A machine-learned model estimated all of the following values to approximate the stated functional; they are not calculations or measurements. Some random noise has been added.

Turning to the Sb–Zn complex (Sb_O–Zn_i) in bromellite (BeO), the ML-predicted HSE pair binding energy (neutral defects, energy released on pairing) amounts to 4.0 eV.
When the (S_i–As_O) defect complex in α-tin monoxide is treated with ML-predicted HSE, the E_b for neutral defects (energy released on pairing) is 0.01 eV.
Property: relaxed work of separation (impurity left on the energetically preferred surface); system: NiAl(110) on C40-structured VSi2(11-21) with 7.6e14 atoms/cm² of Cr where the two meet (remark: this method has passed no lab check, and failed one on pairs that react); ML-predicted r2SCAN+rVV10 value: 3.51 J m⁻².
ML-predicted r²SCAN segregation energy per atom (most stable interface position minus a position inside the semiconductor) for ZrGe (FeB type) on Si(001) with the Pt_i defect at the interface (remark: an idealized interface): -2.8 eV.
For reference, the ML-predicted HSE binding energy E_b for neutral defects (> 0 is attractive) for Pd at an interstitial site next to a substitutional In atom in silicon-I is about 1.6 eV.
The table lists the ML-predicted HSE interstitial detachment energy (cost of moving the added interstitial far from the cluster, all species neutral) for the complex formed when Na at an interstitial site joins the dopant-decorated vacancy Te4V in diamond cubic Si (Fd-3m) as 0.8 eV.
With the ML-predicted HSE functional, the E_bind (positive means attraction) for neutral pair from neutral constituents for Cl on O's site next to interstitial Hf in cubic Y2O3 (Ia-3) works out to about -0.9 eV.
For Y on a lattice site next to a Ti interstitial (Y_Ge–Ti_i) in diamond-cubic germanium (Fd-3m), we find the ML-predicted HSE pair binding energy (> 0 is attractive) for neutral defects to be 1.64 eV.
What does ML-predicted HSE give for the binding energy (positive if they attract) (between neutral defects) of Cr on Si's site next to Cu on Si's site in zinc-blende SiGe (F-43m, an ordered alloy)? 0.5 eV.
